Rough figures, taken from calculations and perturbed at random.

If approximate r2SCAN is used for Mn replacing Ga at the interface between InAs and the GaSb(001) substrate (1.33×10¹⁴ per cm²), the resulting interfacial segregation energy relative to bulk GaSb is about -0.02 eV.
Applied to sulfur occupying Ge or Si lattice sites at the interface of germanium on (001)-oriented silicon (1.69×10¹⁴ per cm²), approximate HSE06 gives the dopant segregation energy (interface minus Ge bulk) as about 0.00 eV.
The approximate r2SCAN data give the dopant segregation energy (interface minus Si bulk) for phosphorus occupying Ge or Si lattice sites at the interface of germanium on (111)-oriented silicon (1.95×10¹⁴ per cm²) as -0.02 eV.
Evaluating the interfacial segregation energy relative to bulk InP for Sn in place of Ga or In at the interface of In0.5Ga0.5As on InP(001) (1.43×10¹⁴ per cm²) with approximate HSE06 gives about -0.20 eV.
With the approximate r2SCAN functional, the interfacial segregation energy relative to bulk Al0.5Ga0.5As for Zn replacing Al or Ga at the interface of Al0.5Ga0.5As grown on GaAs(001) (0.78×10¹⁴ per cm²) works out to -0.14 eV.
If approximate HSE06 is used for substitutional Tl on Ge or Si sites at the Si0.5Ge0.5/Si(110) interface (1.19×10¹⁴ per cm²) (remark: the alloy is an ordered stand-in), the resulting dopant segregation energy (interface minus Si bulk) is about -0.29 eV.
The value we adopt for the approximate r2SCAN dopant segregation energy (interface minus Si bulk) of gallium occupying Ge or Si lattice sites at the interface of germanium on (110)-oriented silicon (1.59×10¹⁴ per cm²) is -0.5 eV.
Property: interfacial segregation energy relative to bulk In0.25Ga0.75As; system: Si replacing Ga or In at the interface of In0.25Ga0.75As grown on GaAs(001) (1.56×10¹⁴ per cm²); approximate r2SCAN value: about 0.0 eV.
